Compound; Functional; Conduction offset (film less substrate) [eV]
hexagonal CdS(10-10)/BaSrTi2O6(110) [perovskite (100)] interface; ML-r²SCAN+rVV10 with HSE06 band edges; 0.2